Learned estimates of DFT results for possibly hypothetical materials (not calculations)

[ML-r2SCAN meta-GGA] PbZn26S27 [F-43m]: r2SCAN electronic dielectric constant = 5.65
[ML-HSE06, on the structure from r2SCAN] Gd3InO6 [Cmc21]: ion-clamped dielectric constant = 4.02
[ML-r2SCAN meta-GGA] LiAg2PO4 [P-42c]: r2SCAN electronic dielectric constant = 3.53
[ML-r2SCAN and HSE06] Sm2Sr(SO4)2(TeO3)2 [P-1]: ion-clamped dielectric constant = 3.04